# Learned estimates of DFT results for known or invented materials (not first-principles results)

| Compound | Symmetry | System | Method | Remark | Result |
|---|---|---|---|---|---|
| PbS(110) [Fm-3m] on top of Si3N4(10-10) [P31c] | - | - | ML-r²SCAN+rVV10 with HSE06 band edges | - | E_v(PbS) - E_v(Si3N4) 1.53 eV |
| Ti2GaN(0001) [P6_3/mmc]/Ga2AsP(100) [P-4m2] [zincblende (110)] interface | - | - | ML-r²SCAN+rVV10 | this method failed a lab check | ideal work of separation (W_sep) 3.29 J/m^2 |
| Bi9Ta2Tm15B2S5 | P6_3/mcm | neutral V_Bi, Bi-rich | ML-DFT (r2SCAN) | - | ΔE_f 2.65 eV |
| amorphous SiO2/HfO2 gate stack with 75% Ga–25% Sc oxide dipole layer | - | - | ML-DFT (r2SCAN) | a learned potential made the glass; this method failed a lab check; the HfO2 is largely crystalline | ΔV_th 0.048 V |
| GaNi3H | P-62m | - | ML-DFT (r2SCAN) | - | Drude plasma energy ħΩ_p 3.75 eV |
| KSnAs(10-10) [P6_3mc] on top of GeTe(11-20) [R3m] | - | - | ML-r²SCAN+rVV10 with HSE06 band edges | - | E_v(KSnAs) - E_v(GeTe) 0.55 eV |
| NiGe(101) [Pnma] contact on Sc2O2S(0001) [P6_3/mmc] | - | - | ML-r²SCAN+rVV10 with HSE06 band edges | this method failed a lab check | n-type Schottky barrier 1.17 eV |
| AuMoAsS | P3m1 | (11-20) surface plane | ML-DFT (r2SCAN) | - | ionization energy 4.90 eV |
| Cs2PtC2(10-10) [P-3m1] on top of AlN(10-10) [P6_3mc] | - | - | ML-r²SCAN+rVV10 with HSE06 band edges | - | E_v(Cs2PtC2) - E_v(AlN) 3.68 eV |
| Ga2MgSeS3 | P1 | - | ML-DFT (r2SCAN) | - | electronic dielectric constant 5.09 |
| TiY on amorphous ZrO2 | - | - | ML-DFT (r2SCAN) | a learned potential made the glass; this method failed a lab check | effective work function of the metal on the dielectric 3.58 eV |
| Ga(010)/YF3(001) | - | - | ML-r²SCAN+rVV10 with HSE06 band edges | - | n-type Schottky barrier 4.17 eV |